Ge and Sn on each other's sites in SnGe3Se4 (R3m) (charge: 0) was studied in ML-r2SCAN+rVV10, where its energy to exchange two nearby atoms equals -0.1 eV. Paired Al-on-Mg and Mg-on-Al antisites in rhombohedral MgAlPSe (No. 160) (charge: 0) was studied in ML-r2SCAN+rVV10, where its energy to exchange two nearby atoms equals 0.6 eV. Paired Al-on-Y and Y-on-Al antisites in hexagonal YAl5 (No. 182) (charge: 0) was studied in ML-r2SCAN meta-GGA, where its energy to exchange two nearby atoms equals 2.1 eV. Paired Ga-on-Er and Er-on-Ga antisites in erbium gallium garnet (Er3Ga5O12) (charge: 0) was studied in ML-r2SCAN meta-GGA, where its energy to exchange two nearby atoms equals 2.7 eV. Paired Cr-on-Ag and Ag-on-Cr antisites in monoclinic AgCrTiS4 (No. 8) (charge: 0) was studied in ML-r2SCAN meta-GGA, where its energy to exchange two nearby atoms equals 1.2 eV. Paired Ni-on-Pd and Pd-on-Ni antisites in rhombohedral NiPdSe2 (No. 166) (charge: 0) was studied in ML-r2SCAN+U, where its energy to exchange two nearby atoms equals 0.5 eV. Within ML-r2SCAN meta-GGA, paired Cu-on-Mn and Mn-on-Cu antisites in cubic Mn7Cu (No. 229) (charge: 0) is found to have an energy to exchange two nearby atoms of -0.2 eV. Within ML-r2SCAN meta-GGA, paired Ba-on-Pb and Pb-on-Ba antisites in orthorhombic BaPb2Hf2S7 (No. 36) (charge: 0) is found to have an energy to exchange two nearby atoms of 0.0 eV. Within ML-r2SCAN meta-GGA, paired W-on-In and In-on-W antisites in monoclinic W15InB16 (No. 5) (charge: 0) is found to have an energy to exchange two nearby atoms of 1.2 eV. Paired Ge-on-Pt and Pt-on-Ge antisites in orthorhombic CaPtGe (No. 62) (charge: 0) was studied in ML-r2SCAN meta-GGA, where its energy to exchange two nearby atoms equals 1.4 eV. Within ML-r2SCAN meta-GGA, Sr and Cu on each other's sites in Cu2SrO4 (I41/a) (charge: 0) is found to have an energy to exchange two nearby atoms of 4.7 eV. Nb and Ta on each other's sites in K2TaNbO6 (R3) (charge: 0) was studied in ML-r2SCAN meta-GGA, where its energy to exchange two nearby atoms equals 0.0 eV. Paired Rh-on-Ag and Ag-on-Rh antisites in orthorhombic Nd2Ag3Rh9 (No. 63) (charge: 0) was studied in ML-r2SCAN meta-GGA, where its energy to exchange two nearby atoms equals 0.1 eV. Within ML-r2SCAN+rVV10, Pd and O on each other's sites in PdO2 (Pbca) (charge: 0) is found to have an energy to exchange two nearby atoms of 5.3 eV. Within ML-r2SCAN+rVV10, paired Pb-on-S and S-on-Pb antisites in tetragonal PbS2 (No. 140) (charge: 0) is found to have an energy to exchange two nearby atoms of 2.8 eV. Paired As-on-Au and Au-on-As antisites in tetragonal CaAuAs (No. 109) (charge: 0) was studied in ML-r2SCAN meta-GGA, where its energy to exchange two nearby atoms equals 1.1 eV. Within ML-r2SCAN meta-GGA, paired Mo-on-Ta and Ta-on-Mo antisites in triclinic RhTaMoO7 (No. 2) (charge: 0) is found to have an energy to exchange two nearby atoms of 1.0 eV. Paired Zn-on-Ni and Ni-on-Zn antisites in monoclinic Ti2Zn5Ni2Ir4 (No. 6) (charge: 0) was studied in ML-r2SCAN meta-GGA, where its energy to exchange two nearby atoms equals 0.0 eV. Cu and Ir on each other's sites in SCuIr2 (P4/nmm) (charge: 0) was studied in ML-r2SCAN meta-GGA, where its energy to exchange two nearby atoms equals 0.5 eV. Tl and Eu on each other's sites in Eu3Tl2 (P4/mbm) (charge: 0) was studied in ML-r2SCAN meta-GGA, where its energy to exchange two nearby atoms equals 1.6 eV. Ge and Be on each other's sites in V2Be3Ge (R-3m) (charge: 0) was studied in ML-r2SCAN meta-GGA, where its energy to exchange two nearby atoms equals 2.0 eV. Within ML-r2SCAN meta-GGA, paired Ni-on-Pd and Pd-on-Ni antisites in monoclinic NiPdAl2 (No. 11) (charge: 0) is found to have an energy to exchange two nearby atoms of 0.1 eV. Within ML-r2SCAN meta-GGA, paired Ni-on-Ge and Ge-on-Ni antisites in cubic Ni11Ge5 (No. 221) (charge: 0) is found to have an energy to exchange two nearby atoms of 1.3 eV. Paired Ag-on-Au and Au-on-Ag antisites in tetragonal MnAu12Ag3 (No. 123) (charge: 0) was studied in ML-r2SCAN meta-GGA, where its energy to exchange two nearby atoms equals -0.1 eV.